# Predictions of a model fitted to DFT for known or invented materials

Calculations on Zn migration by the vacancy mechanism in ZnSi12As4P2 (Pbcm) (charge: 2, path: the easiest) with ML-HSE06 on a learned potential's paths yield a diffusion barrier of 1.3 eV. Calculations on triclinic Al₁₄ZnSb₈P₈ (P1, #1) (300 K) with ML-DFT-r2SCAN yield a lattice contribution to thermal conductivity in the isotopically pure limit of 18 W/m-K. Calculations on monoclinic Cs₂RbInI₄ (P2/m, #10) with ML-r2SCAN+rVV10 yield an estimated energy gap of 3.2 eV. With ML-DFT-r2SCAN, we obtain for a (101̄)-oriented surface of monoclinic TiScN₂ (C2/m, #12) a r²SCAN ΔE_ads(F) of -1.8 eV.